Crystal	Method	Remark	n-type barrier height [eV]
Fm-3m Pt(100) on I-42d AgInTe2(110), fit 2	ML-r2SCAN+rVV10 with HSE06 band edges	this method failed a lab check	0.02
CsCl-type TmTl (111) contact to fluorite-type HgF2 (110)	ML-r2SCAN+rVV10 with HSE06 band edges	this method failed a lab check; 4f levels left out	-0.26
cubic LaTe (100) contact to scheelite-type ZrGeO4 (001)	ML-r2SCAN+rVV10 with HSE06 band edges	this method failed a lab check	0.79
hexagonal Re (10-10) contact to rhombohedral BiAlO3 (11-20)	ML-r2SCAN+rVV10 with HSE06 band edges	this method failed a lab check	1.03
P4/mmm CoPt(100) on I-42d CdSiAs2(101)	ML-r2SCAN+rVV10 with HSE06 band edges	this method failed a lab check	0.90
C15 YRh2 (110) contact to orthorhombic InGaN2 (100) [wurtzite (11-20)]	ML-r2SCAN+rVV10 with HSE06 band edges	this method failed a lab check	0.12
orthorhombic LaRh (010) contact to orthorhombic Al2TiO5 (011)	ML-r2SCAN+rVV10 with HSE06 band edges	this method failed a lab check	0.52
tetragonal YSi2 (103) contact to hexagonal perovskite Ba5Nb4O15 (0001)	ML-r2SCAN+rVV10 with HSE06 band edges	this method failed a lab check	0.41
cubic TiN (100) contact to orthorhombic Si2N2O (100), fit 2	ML-r2SCAN+rVV10 with HSE06 band edges	this method failed a lab check	3.51
tetragonal ZrSiSe (001) contact to cubic KCl (100)	ML-r2SCAN+rVV10 with HSE06 band edges	this method failed a lab check	4.18
fcc Rh (111) contact to monoclinic AlNbO4 (001)	ML-r2SCAN+rVV10 with HSE06 band edges	this method failed a lab check	1.27
cubic MgAg (110) contact to cubic PbSe (100)	ML-r2SCAN+rVV10 with HSE06 band edges	this method failed a lab check	-0.33
bcc Nb (110) contact to cubic GaSb (100)	ML-r2SCAN+rVV10 with HSE06 band edges	this method failed a lab check	0.57
Fm-3m NbN(100) on P3121 GeO2(10-11)	ML-r2SCAN+rVV10 with HSE06 band edges	this method failed a lab check	0.71
cubic HfN (100) contact to loellingite FeAs2 (101)	ML-r2SCAN+rVV10 with HSE06 band edges	this method failed a lab check	0.89
AlB2-type YSi2 (10-10) contact to orthorhombic LaInO3 (100)	ML-r2SCAN+rVV10 with HSE06 band edges	this method failed a lab check	0.96
orthorhombic RuB2 (001) contact to trigonal La2O3 (0001)	ML-r2SCAN+rVV10 with HSE06 band edges	this method failed a lab check	2.09
β-Mo2N (001) contact to monoclinic La2Si2O7 (011)	ML-r2SCAN+rVV10 with HSE06 band edges	this method failed a lab check	2.90
cubic CoSi2 (110) contact to cubic GaAs (100)	ML-r2SCAN+rVV10 with HSE06 band edges	this method failed a lab check	0.95
hexagonal Nb3S4 (10-10) contact to orthorhombic InS (010)	ML-r2SCAN+rVV10 with HSE06 band edges	this method failed a lab check	0.70
TaN (10-10) (P-6m2) contact to rhombohedral BaTiF6 (11-20)	ML-r2SCAN+rVV10 with HSE06 band edges	this method failed a lab check	1.28
tetragonal MoSi2 (101) contact to benitoite-type BaTiSi3O9 (0001)	ML-r2SCAN+rVV10 with HSE06 band edges	this method failed a lab check	1.50
TaN (10-10) (P-6m2) contact to tetragonal NbO2 (100)	ML-r2SCAN+rVV10 with HSE06 band edges	this method failed a lab check	0.58
cubic VN (100) contact to cubic BeS (111)B, fit 2	ML-r2SCAN+rVV10 with HSE06 band edges	this method failed a lab check	1.97